Q: What does ML-RPBE give for the (111) surface of Y3RhC4 (C2/m)?
A: The RPBE-calculated nitrogen adsorption energy ΔE_N* is -0.77 eV.

Task: estimate the ML-RPBE result for the (01-12) surface plane of SmScS2 (samarium scandium sulfide) (R-3m, No. 166).
Answer: *OH adsorption energy ΔE from RPBE -1.68 eV

Q: What does an ML model of the study of adsorption in HSE06+D4 (starting from r²SCAN's structures) give for the (10-10) surface plane of LaAl4Si3 (lanthanum aluminum silicide) (R-3m, No. 166)?
A: The ΔE_ads of C (HSE06-D4) is 2.93 eV.

Q: What does an ML model of the study of adsorption in HSE06+D4 (starting from r²SCAN's structures) give for the (010) surface of BiGa3O6 (Pbcm)?
A: The ΔE_ads(OH) at the HSE06-D4 level is 2.02 eV.

Task: estimate the ML-RPBE result for Ba2La2SnTe3Pb5(100) (P21, No. 4).
Answer: RPBE-calculated hydrogen adsorption energy ΔE_H* 0.23 eV

Task: estimate the ML-r2SCAN meta-GGA result for Mg5VCuSi2Au(101) (P4/nmm, No. 129).
Answer: r2SCAN-calculated adsorption energy E_ads for H2O -0.78 eV

Task: estimate the ML-RPBE result for aluminium arsenide(110) (F-43m, No. 216).
Answer: RPBE-calculated oxygen adsorption energy ΔE_O* 0.40 eV

Task: estimate the ML-RPBE result for the (10-1) surface of Hf4Zr3BN6 (P2/m).
Answer: RPBE-calculated hydrogen adsorption energy ΔE_H* -0.30 eV

Task: estimate the ML-RPBE result for Na4Sb2S(112) (I4/mmm, No. 139).
Answer: RPBE-calculated hydrogen adsorption energy ΔE_H* 0.21 eV

Task: estimate the ML-RPBE result for the (110) surface of ZnSnAs2 (I-42d).
Answer: RPBE-calculated nitrogen adsorption energy ΔE_N* 1.60 eV

Task: estimate the ML-r2SCAN meta-GGA result for the (0001) surface plane of ZrTaGaC (zirconium tantalum gallium carbide) (P-3m1, No. 164).
Answer: r2SCAN-calculated adsorption energy E_ads for OOH 1.25 eV

Task: estimate the ML-RPBE result for V2Mn2CaRb2GeO12(110) (I41/acd, No. 142).
Answer: *OH adsorption energy ΔE from RPBE 0.41 eV